About these data: all values are estimated by a machine-learned model of the named method and are neither calculated nor measured. Some random noise has been added.

What does estimated HSE give for the binding energy (positive if they attract) (between neutral defects) of a defect pair of Sb-site Si and Sb-site H in GaSb? 0.79 eV.
As for the Re–Co complex (Re_B–Co_i) in zincblende BAs, the E_bind (positive means attraction) for neutral defects with estimated HSE comes out at 0.57 eV.
The table lists the estimated HSE binding energy (positive if they attract) (between neutral defects) for the tungsten–rhenium complex (W_i–Re_Al) in corundum (Al2O3) as about 3.2 eV.
The estimated HSE prediction for the association energy for neutral pair from neutral constituents (energy released on pairing) of C replacing Se next to P replacing Se in zinc monoselenide (ZnSe) is about 0.02 eV.
With the estimated HSE functional, the binding energy (positive if they attract) (between neutral defects) for interstitial Co next to interstitial Pd in wurtzite ZnO (P63mc) works out to about 2.1 eV.
Within the estimated HSE approximation, the binding energy (neutral defects, > 0 is attractive) for interstitial Fe next to interstitial Zn in 4H-SiC (P63mc) takes the value about 1.83 eV.
For Pd on Mo's site next to interstitial Zr in 2H-MoS2 (P63/mmc), we find the estimated HSE binding energy (neutral pair from neutral constituents, energy released on pairing) to be 2.3 eV.
